# Properties predicted by machine learning for known or invented materials

NbBe2LaN4 [#35], (100) surface / ML-r²SCAN / E − E_VBM of occupied surface states 0.170 eV
Na3SBr [#221], (210) surface / ML-r²SCAN / E − E_VBM of occupied surface states 0.390 eV